# Estimates from a network trained on simulations for possibly hypothetical materials (not calculations)

ML-r²SCAN predicts that Ho$_{2}$SnF$_{2}$ (P$\bar{3}$m1) has a hole mass (along c) of 7 m_e.
ML-r2SCAN, of the electrons alone, at long wavelengths gives W7Te10 (R32) a birefringence of 0.21.
ML-DD-r2SCANH with spin-orbit coupling predicts that NaAgGa$_{2}$Te$_{4}$ (I$\bar{4}$2m) has an excess of the least direct gap over the band gap by DD-r2SCANH of 0.00 eV.
ML-r²SCAN gives Mg$_{4}$CuIn$_{3}$ (P4/mmm) a longitudinal sound speed of 3.8 km/s.